Within ML-r²SCAN with HSE06 band edges, erbium on the calcium site (Er_Ca) in Ca₃SnO in Pm3̄m (remark: further charges may be stable; 4f levels left out) is found to have a (1+/0) defect level above the top of the valence band of 0.3 eV.